interface between Al(111) and wurtzite-type BeO(10−10)
functional: ML-r2SCAN+rVV10 with HSE06 band edges
ΦBn: 4.50 eV

interface between Cr(110) and bismite-type Bi2O3(010)
functional: ML-r2SCAN+rVV10 with HSE06 band edges
ΦBn: 0.90 eV

Sb(0001) on TiO2-ended BaTiO3(001) (cubic perovskite structure)
functional: ML-r2SCAN+rVV10 with HSE06 band edges
ΦBn: 0.55 eV

interface between Pb(001) and γ-LiAlO2-type LiAlO2(100)
functional: ML-r2SCAN+rVV10 with HSE06 band edges
ΦBn: 2.40 eV